# Output of a DFT surrogate for real and hypothetical materials (not simulated directly)

Task: estimate the ML-r²SCAN+rVV10 result for melt-quenched amorphous Hf47Fe21C32 (density 3.254 g/cm³) (remark: a learned potential made the glass).
Answer: Young's modulus 290 GPa

Task: estimate the ML-r²SCAN+rVV10 result for amorphous B40O27N28H5 at 2.895 g/cm³ (remark: a learned potential made the glass).
Answer: Young's modulus 333 GPa

Task: estimate the ML-r²SCAN+rVV10 result for glassy 68.2TiO2·11.7Nb2O5·20.1GeO2 (remark: a learned potential made the glass).
Answer: Young's modulus 96 GPa

Task: estimate the ML-r²SCAN+rVV10 result for glassy 93TiO2·7Nb2O5 (remark: a learned potential made the glass).
Answer: Young's modulus 117 GPa

Task: estimate the ML-r²SCAN+rVV10 result for amorphous Pb55Ti45 oxide (remark: a learned potential made the glass).
Answer: Young's modulus 47.4 GPa

Task: estimate the ML-r²SCAN+rVV10 result for glassy 89.3SiO2·9.1MgO·1.5Al2O3 (remark: a learned potential made the glass).
Answer: Young's modulus 71 GPa

Task: estimate the ML-r²SCAN+rVV10 result for glassy Ga26Sn9Se65 (remark: a learned potential made the glass).
Answer: Young's modulus 27.4 GPa

Q: What does ML-r²SCAN+rVV10 give for glassy Hf0.38Si0.29Sr0.26Zr0.07O0.696N0.696 (remark: a learned potential made the glass)?
A: The Young's modulus is 109 GPa.

Q: What does ML-r²SCAN+rVV10 give for amorphous Cu82B18 oxide (remark: a learned potential made the glass)?
A: The Young's modulus is 68 GPa.

Q: What does ML-r²SCAN+rVV10 give for glassy 56.4SiO2·22.7Al2O3·20.9ZrO2 (remark: a learned potential made the glass)?
A: The Young's modulus is 92 GPa.

Q: What does ML-r²SCAN+rVV10 give for glassy 71.8HfO2·10.5Y2O3·17.7TiO2 (remark: a learned potential made the glass)?
A: The Young's modulus is 139 GPa.

Task: estimate the ML-r²SCAN+rVV10 result for glassy Ag27Si20S53 (remark: a learned potential made the glass).
Answer: Young's modulus 33.3 GPa

Task: estimate the ML-r²SCAN+rVV10 result for amorphous Hf50Zr31Y12Ti7 oxide (remark: a learned potential made the glass).
Answer: Young's modulus 140 GPa

Task: estimate the ML-r²SCAN+rVV10 result for glassy 63.9Ta2O5·36.1SrO (remark: a learned potential made the glass).
Answer: Young's modulus 80 GPa

Q: What does ML-r²SCAN+rVV10 give for glassy 25.2Al2O3·18.7In2O3·37.4SnO2·18.7Ga2O3 (remark: a learned potential made the glass)?
A: The Young's modulus is 127 GPa.

Q: What does ML-r²SCAN+rVV10 give for glassy 85.7SiO2·11.4Ta2O5·2.9B2O3 (remark: a learned potential made the glass)?
A: The Young's modulus is 64 GPa.

Task: estimate the ML-r2SCAN result for amorphous Zr53Ir17Ta30 (remark: a learned potential made the glass; the modulus is about 15% above a fully relaxed glass's).
Answer: Young's modulus 94 GPa

Task: estimate the ML-r2SCAN result for melt-quenched amorphous Co56Nb20Hf14Fe10 (remark: a learned potential made the glass; the modulus is about 15% above a fully relaxed glass's).
Answer: Young's modulus 139 GPa

Q: What does ML-r²SCAN+rVV10 give for glassy Ga0.39La0.25Al0.23Hf0.13O0.9N0.443 (remark: a learned potential made the glass)?
A: The Young's modulus is 111 GPa.

Q: What does ML-r²SCAN+rVV10 give for glassy Bi26Te74 (remark: a learned potential made the glass)?
A: The Young's modulus is 21.0 GPa.

Q: What does ML-r²SCAN+rVV10 give for amorphous Ta62Nb15Si12Te11 oxide (remark: a learned potential made the glass)?
A: The Young's modulus is 79 GPa.

Q: What does ML-r²SCAN+rVV10 give for glassy 35.1Al2O3·50ZnO·14.9SiO2 (remark: a learned potential made the glass)?
A: The Young's modulus is 114 GPa.

Task: estimate the ML-r²SCAN+rVV10 result for glassy 88.4HfO2·5.3La2O3·6.3TiO2 (remark: a learned potential made the glass).
Answer: Young's modulus 138 GPa

Task: estimate the ML-r²SCAN+rVV10 result for glassy Ta0.55Hf0.36Ba0.09O0.45N1.157 (remark: a learned potential made the glass).
Answer: Young's modulus 138 GPa

Q: What does ML-r²SCAN+rVV10 give for amorphous Si88Al7B5 oxynitride with 79% N (remark: a learned potential made the glass)?
A: The Young's modulus is 221 GPa.

Task: estimate the ML-r²SCAN+rVV10 result for amorphous B66N25Si9 at 2.199 g/cm³ (remark: a learned potential made the glass).
Answer: Young's modulus 208 GPa

Q: What does ML-r²SCAN+rVV10 give for glassy Sn16Ge35Te23S26 (remark: a learned potential made the glass)?
A: The Young's modulus is 31.1 GPa.

Task: estimate the ML-r2SCAN result for glassy Fe50B33P17 (remark: a learned potential made the glass; the modulus is about 15% above a fully relaxed glass's).
Answer: Young's modulus 194 GPa

Task: estimate the ML-r²SCAN+rVV10 result for glassy Ga11Sn11Ge44Te34 (remark: a learned potential made the glass).
Answer: Young's modulus 43.4 GPa

Task: estimate the ML-r²SCAN+rVV10 result for glassy Sr30C55N7O8 (density 1.743 g/cm³) (remark: a learned potential made the glass).
Answer: Young's modulus 48.2 GPa

Task: estimate the ML-r²SCAN+rVV10 result for melt-quenched amorphous Zr57Ga25Ge18 (remark: a learned potential made the glass).
Answer: Young's modulus 111 GPa

Task: estimate the ML-r²SCAN+rVV10 result for melt-quenched amorphous Ta75Fe25 (density 2.422 g/cm³) (remark: a learned potential made the glass).
Answer: Young's modulus 163 GPa